Estimates, from a fitted model

compound | ML-estimated melting point [K]
BrCl is 219
YKBrF7 is 675
InRbBr4 is 642
AsCKSe is 625
K2GeO3 (Cmc21, No. 36) is 1261
Zn12Tb is 1059
RhPdGe is 1431
K4ErRe2Br15 is 736